# Machine-learning estimates for possibly hypothetical materials (not simulated directly)

ML-r²SCAN gives orthorhombic MgTi2O5 (Cmcm) a shear modulus of 74 GPa.
ML-r²SCAN predicts that the Dy–O antisite pair in cubic Dy2Ti2O7 (Fd-3m) (charge: 0) has an energy to exchange two nearby atoms of 8.29 eV.
ML-r²SCAN with HSE06 band edges gives NbSn2 on F-terminated diamond(001) (remark: this method failed a lab check) an electron barrier of 1.01 eV.
ML-r²SCAN+rVV10 predicts that P-4m2 InGaP2 (112) [zincblende (110)] on top of P42/mnm SnO2 (110) (remark: this method failed a lab check) has a work of separation of 1.20 J/m².
ML-r²SCAN+rVV10 gives monoclinic Ca7Bi4PbI4 (Cc) a mean electron effective mass of 0.47 electron masses.
ML-r²SCAN+rVV10 gives cubic Cs4C (Pm-3m) a bulk modulus of 8.4 GPa.
ML-r²SCAN+rVV10 gives 1L α-In2Se3 (tetrahedral In down) contacted by ZrN (100) a unrelaxed work of separation of 1.58 J/m².
ML-HSE gives monoclinic C10H8Co2N8 (P21/c) an estimated band gap of 3.78 eV.
ML-HSE gives orthorhombic CaBeO2 (P212121) an estimated band gap of 6.44 eV.
ML-r²SCAN+rVV10 with HSE06 band edges predicts that a film of Fm-3m LaBi (100) on Fm-3m NaF (100), coincidence cell 2 (remark: this method failed a lab check) has an electron barrier of 2.59 eV.
ML-r²SCAN+rVV10 predicts that Im-3m Ra (110) on top of P-3m1 Ti2O (01-11) (remark: this method failed a lab check) has a work of separation of 1.15 J/m².
ML-r²SCAN with HSE06's shift predicts that amorphous Ta68Hf22Nb6Li4 oxide (remark: a learned potential made the glass; this method failed a lab check) has an estimated Tauc gap of 4.62 eV.
ML-r²SCAN predicts that amorphous As68Ta32 oxynitride with 9% N (remark: a learned potential made the glass) has a formation energy of -2.11 eV/atom.
ML-r²SCAN+U gives monoclinic Na3Sc2O5 (C2/m) a bulk modulus of 99 GPa.
ML-r²SCAN predicts that ScCo2Pt (I4/mmm) has a bulk modulus of 157 GPa.
ML-r²SCAN gives the (001) facet of monoclinic Zn10InAl3O16 (P2/m) a surface energy of 0.65 J/m².